| Crystal | Space group | Method | Cohesive energy [eV/atom] |
|---|---|---|---|
| VMnLaO5 | C2/c | ML-DFT-r2SCAN | 6.12 |
| Sc8Ru2Sn | Imm2 | ML-DFT-r2SCAN | 4.82 |
| Mo2HfC3 | R32 | ML-DFT-r2SCAN | 7.11 |
| ZnSc2SnO6 | Pc | ML-r2SCAN+rVV10 | 5.89 |
| B14H16O8S | P21 | ML-r2SCAN+rVV10 | 4.80 |
| Ca4LiF10 | I4/mmm | ML-DFT-r2SCAN | 5.00 |
| Pb5Zr3Tc2O15 | Cmm2 | ML-DFT-r2SCAN | 5.63 |
| Mo3TeBr4Cl3 | P3m1 | ML-r2SCAN+rVV10 | 3.61 |
| SeIrO4 | I4/mmm | ML-DFT-r2SCAN | 3.97 |
| SnZn5Y2 | Cmcm | ML-DFT-r2SCAN | 2.82 |
| AuRu2Y8 | Imm2 | ML-DFT-r2SCAN | 4.82 |
| Bi2CeLi2Na | P-3m1 | ML-r2SCAN+rVV10 | 3.13 |